1. Sb₂O₃ (Pbcn), Hᵢ defect, in the growth that favours it most: ML-r2SCAN with HSE06 band edges (remark: further charges may be stable) midgap formation energy 0.74 eV
2. SnS₃ (P2₁/m), Sb_{Sn} defect, in the growth that favours it most: ML-r2SCAN+rVV10 with HSE06 band edges (remark: further charges may be stable) midgap formation energy 0.39 eV
3. Zn₃P₂O₈ (Cmce), B_{O} defect: an ML model of the study of a defect (r2SCAN, against HSE06's band edges) (remark: further charges may be stable) energy of formation of the defect with the Fermi energy at the gap centre, in the growth limit that favours it 4.04 eV
4. ordered Mg₀.₂₅Zn₀.₇₅Se (P-43m), As_{Se} defect, in the growth that favours it most: ML-r2SCAN with HSE06 band edges (remark: further charges may be stable) midgap formation energy 0.82 eV
5. SrC₂O₂N₂ (R3c), Cl_{O} defect, in the growth that favours it most: ML-r2SCAN with HSE06 band edges (remark: further charges may be stable) midgap formation energy 2.84 eV
6. RbLiTcCl₆ (P-31c), O_{Cl} defect, in the growth that favours it most: ML-r2SCAN+rVV10 with HSE06 band edges (remark: further charges may be stable) midgap formation energy 1.82 eV
7. Ta4CuAu3S12 (Cc), S on Ta's site, in the growth that favours it most: ML-r2SCAN+rVV10 with HSE06 band edges (remark: further charges may be stable) midgap formation energy 2.45 eV
8. Ag₂MgSiSe₂S₂ (C2), Al_{Mg} defect: an ML model of the study of a defect (r2SCAN, against HSE06's band edges, with one trapped carrier's self-interaction removed) (remark: further charges may be stable) energy of formation of the defect with the Fermi energy at the gap centre, in the growth limit that favours it 0.73 eV
9. TbSbSe₃ (R3m), V_{Sb} defect, in the growth that favours it most: ML-r2SCAN+rVV10 with HSE06 band edges (remark: further charges may be stable) midgap formation energy -0.42 eV
10. Hf₃GeO₈ (I-42m), F_{O} defect, in the growth that favours it most: ML-r2SCAN with HSE06 band edges (remark: further charges may be stable) midgap formation energy 0.47 eV
11. CaMg5P4 (P-3m1), interstitial H: an ML model of the study of a defect (r2SCAN+rVV10, against HSE06's band edges) (remark: further charges may be stable) energy of formation of the defect with the Fermi energy at the gap centre, in the growth limit that favours it 1.47 eV
12. sinoite (Si₂ON₂), C_{N} defect: an ML model of the study of a defect (r2SCAN, against HSE06's band edges) (remark: further charges may be stable) energy of formation of the defect with the Fermi energy at the gap centre, in the growth limit that favours it 1.46 eV